{"compound": "Y4Mg20AlSi3", "space_group": "P-4m2", "method": "ML-r2SCAN meta-GGA", "absorptive part of the interband relative permittivity at 1.25 eV": 41.0}
{"compound": "In0.625Ga0.375As/In0.25Al0.75As0.875P0.125 on AlSb(001)", "method": "ML-HSE06 + SOC", "predicted bandgap of In0.625Ga0.375As [eV]": 0.191}